# A fitted model's guesses for real and hypothetical materials (not simulated directly)

Q: What does ML-r2SCAN give for Rb2TeO3 (space group P21/c) (remark: without LO-TO splitting)?
A: The highest-frequency Γ mode without LO–TO splitting is 746 cm⁻¹.

Q: What does ML-HSEsol give for tetragonal CaHfN2 (space group I41/amd) (remark: without LO-TO splitting)?
A: The highest-frequency Γ mode without LO–TO splitting is 556 cm⁻¹.

Q: What does ML-r2SCAN give for Sr3Ga3Ti2NbO14 (space group P321) (remark: without LO-TO splitting)?
A: The highest-frequency Γ mode without LO–TO splitting is 825 cm⁻¹.

Task: estimate the ML-PBEsol+U result for triclinic Hf6CdMo3Se11 (space group P-1) (remark: without LO-TO splitting).
Answer: highest-frequency Γ mode without LO–TO splitting 268 cm⁻¹